This document contains no calculations or measurements, only machine-learned estimates of what each named method would give. Some random noise has been added.

Using ML-estimated HSE06, we find that the pair binding energy (neutral charge states, negative if unbound) for a pair of adjacent defects in SiGe, ordered as zinc blende (the real alloy is random) comprising the S interstitial and one Pt atom in an interstitial position is 1.3 eV.
The ML-estimated HSE06 functional places the neutral-pair binding energy (positive when the pair is more stable than its separate neutral parts) for the H_Ge substitutional defect and an extra Hf atom between lattice sites on neighbouring sites in SiGe, ordered as zinc blende (the real alloy is random) at about 2.74 eV.
The ML-estimated HSE06 number for the total association energy (energy released when the vacancy and all dopants come together, all species neutral) of a complex of one vacancy and two Ga and two Mg on adjoining lattice sites in germanium is 3.3 eV.
The ML-estimated HSE06 result for the binding energy (separated minus paired, all defects neutral) of the first-neighbour pair formed by Co at a site normally held by Ge and the Hf interstitial in SiGe is about 2.31 eV.
With the ML-estimated HSE06 functional, the defect binding energy (pair and separate parts all uncharged, positive means bound) for a complex of F substituting for Ge and a substitutional vanadium atom at nearest-neighbour separation in Ge works out to 1.91 eV.
Based on ML-estimated HSE06, the pairwise binding energy for Be substituting for Si directly beside a substitutional Re atom in Si (remark: all defects neutral) is estimated at about 0.8 eV.
In the ML-estimated HSE06 description of Cu at an interstitial site added to the vacancy-dopant cluster S2V in germanium (remark: all defects neutral), the stepwise interstitial binding energy is 2.6 eV.
ML-estimated HSE06 predicts the association energy (energy released on pairing, with all species neutral) for a defect pair in Si (Fd-3m) with a single Au atom replacing Si next to a single Cu interstitial to be 1.2 eV.
System: Ni at an interstitial site held at a single Bi4V defect in silicon; functional: ML-estimated HSE06; attachment energy (one extra neutral interstitial joining a neutral cluster, positive if bound): 0.73 eV.
What does ML-estimated HSE06 give for the defect-defect binding energy of a defect pair in SiGe with one Zr atom in an interstitial position next to the C interstitial (remark: all defects neutral)? about 1.84 eV.
The ML-estimated HSE06 binding energy of the added interstitial for a dopant-vacancy complex of composition BiV in Ge (Fd-3m) with N at an interstitial site attached (remark: all defects neutral) is 2.8 eV.
The ML-estimated HSE06 value of the sequential binding energy (energy with which the preformed neutral cluster holds one further neutral interstitial) for a single Zn interstitial attached to a complex of one vacancy and four Zn on adjoining lattice sites in Si (Fd-3m) is about 3.02 eV.
ML-estimated HSE06 binding energy (drop in energy from two distant neutral defects to one neutral pair) for the Zr-on-Ge substitution and Mn substituting for Ge side by side in SiGe, ordered as zinc blende (the real alloy is random): about 0.8 eV.
What does ML-estimated HSE06 give for the neutral-pair binding energy of an interstitial Ag atom and Nb substituting for Si in adjacent positions in the Si lattice? about 2.6 eV.
Within the ML-estimated HSE06 approximation, the pair binding strength (energy by which the neutral pair lies below its separate neutral constituents) for a single Cr atom replacing Ge and a single B interstitial side by side in Ge takes the value 2.6 eV.
What does ML-estimated HSE06 give for the defect-pair binding energy of a defect pair in SiGe, ordered as zinc blende (the real alloy is random) with N on the Si sublattice next to the Pd interstitial (remark: all defects neutral)? 1.01 eV.
Going by ML-estimated HSE06, the pair binding energy (energy of the isolated neutral defects minus that of the neutral pair) for Zr occupying one Si site paired with a single Sc atom replacing Ge at nearest-neighbour distance in SiGe, ordered as zinc blende (the real alloy is random) should be 2.39 eV.
